Estimated by a model fitted to DFT

Task: estimate the ML-predicted r2SCAN+rVV10 result for F-43m CdSe(100) on I4/mcm KN3(001).
Answer: ideal work of separation (W_sep) 0.4 J m-2